Approximate values from a learned model for known or invented materials (not simulated directly):

When PtSn(10-10) (P63/mmc)/KLaS2(10-14) (R-3m) is calculated with ML-r²SCAN+rVV10, the interfacial dipole energy is 1.41 eV.
When CaMoO4(001) (I41/a)/PbZrO3(001) (Pbam) is calculated with ML-r²SCAN+rVV10, the interfacial dipole energy is 0.53 eV.
When K2PtCl6(100) (Fm-3m)/ZnGeN2(010) (Pna21) is calculated with ML-r²SCAN+rVV10, the interfacial dipole energy is -1.79 eV.
We ran ML-r²SCAN+rVV10 on P2/c GdTaO4(001) on P63mc CdS(10-10) and found that its interfacial dipole energy is -0.14 eV.
We ran ML-r²SCAN+rVV10 on Ta6S(100) (C2/c)/Zn2PN3(100) (Cmc21) and found that its interfacial dipole energy is 0.23 eV.
We ran ML-r²SCAN+rVV10 on Ag2SiO3(001) (P212121)/BaF2(110) (Fm-3m) and found that its interfacial dipole energy is 1.67 eV.
When RbLaO2(10-14) (R-3m)/ZrS2(0001) (P-3m1) is calculated with ML-r²SCAN+rVV10, the interfacial dipole energy is -1.73 eV.
We ran ML-r²SCAN+rVV10 on ZnGeO3(0001) (R-3)/InSe(0001) (P63/mmc) and found that its interfacial dipole energy is 0.65 eV.
We ran ML-r²SCAN+rVV10 on CuS2(100) (Pa-3)/BaWO4(001) (I41/a) and found that its interfacial dipole energy is 0.12 eV.
We ran ML-r²SCAN+rVV10 on CdS(110) (F-43m)/SrSnO3(001) (Pnma) and found that its interfacial dipole energy is 0.38 eV.
We ran ML-r²SCAN+rVV10 on GaSb(110) (F-43m)/CdF2(110) (Fm-3m), coincidence cell 2 and found that its interfacial dipole energy is 0.66 eV.
We ran ML-r²SCAN+rVV10 on Ti8C5(0001) (R-3m)/Sb2Te3(0001) (R-3m) and found that its interfacial dipole energy is 0.42 eV.
We ran ML-r²SCAN+rVV10 on TlBiS2(0001) (R-3m)/CaF2(111) (Fm-3m) and found that its interfacial dipole energy is 0.12 eV.
We ran ML-r²SCAN+rVV10 on K2S(110) (Fm-3m)/AlSb(110) (F-43m) and found that its interfacial dipole energy is -2.74 eV.
When Hf2Te(001) (C2/m)/MoTe2(0001) (P63/mmc) is calculated with ML-r²SCAN+rVV10, the interfacial dipole energy is -0.68 eV.
When InGaN2(010) (Pmc21) [wurtzite (10-10)]/Y2SiO5(10-1) (C2/c) is calculated with ML-r²SCAN+rVV10, the interfacial dipole energy is 0.14 eV.
We ran ML-r²SCAN+rVV10 on RbMnF3(100) (Pm-3m)/Cu2ZnGeS4(001) (I-42m) and found that its interfacial dipole energy is -0.10 eV.
When HfS2(0001) (P-3m1)/AgTcO4(001) (I41/a) is calculated with ML-r²SCAN+rVV10, the interfacial dipole energy is -0.34 eV.
We ran ML-r²SCAN+rVV10 on R-3 CaPtF6(01-12) on P-3m1 ZrSe2(0001) and found that its interfacial dipole energy is 0.14 eV.
We ran ML-r²SCAN+rVV10 on Fmmm Cs2P3(111) on Cm ScAl3N4(010) [wurtzite (11-20)] and found that its interfacial dipole energy is -1.06 eV.
When NdAlO3(01-12) (R-3c)/Sm2O2Te(103) (I4/mmm) is calculated with ML-r²SCAN+rVV10, the interfacial dipole energy is -1.21 eV.
When ZnSnSb2(100) (I-42d)/YBO3(100) (Cmcm) is calculated with ML-r²SCAN+rVV10, the interfacial dipole energy is 1.20 eV.
When I-42m Zr3GeO8(001) on P63cm YInO3(11-20) is calculated with ML-r²SCAN+rVV10, the interfacial dipole energy is 1.18 eV.
When R32 Ni3Se2(01-12) on P-3m1 BaMg2As2(10-11) is calculated with ML-r²SCAN+rVV10, the interfacial dipole energy is 1.36 eV.
When Fm-3m NbN(100) on P-3m1 SrMg2N2(0001) is calculated with ML-r²SCAN+rVV10, the interfacial dipole energy is 1.00 eV.
We ran ML-r²SCAN+rVV10 on SiO2(10-10) (P3221)/Cs2O(0001) (R-3m) and found that its interfacial dipole energy is 3.16 eV.
We ran ML-r²SCAN+rVV10 on MgSe2(100) (Pa-3)/Si(100) (Fd-3m), coincidence cell 2 and found that its interfacial dipole energy is -0.03 eV.
When C2/m TaAs2(100) on C2/m Gd3BiO3(001) is calculated with ML-r²SCAN+rVV10, the interfacial dipole energy is 2.50 eV.
When SnS(100) (Pnma)/AlWO4(20-1) (C2/m) is calculated with ML-r²SCAN+rVV10, the interfacial dipole energy is -1.08 eV.
We ran ML-r²SCAN+rVV10 on R-3m Ba2NF(10-14) on Fdd2 Sr3As4(110) and found that its interfacial dipole energy is -1.53 eV.
When Nb3Pt(110) (Pm-3n)/Y2O3(110) (Ia-3) is calculated with ML-r²SCAN+rVV10, the interfacial dipole energy is 2.58 eV.
We ran ML-r²SCAN+rVV10 on Na2S(110) (Fm-3m)/CaF2(111) (Fm-3m), coincidence cell 3 and found that its interfacial dipole energy is 0.07 eV.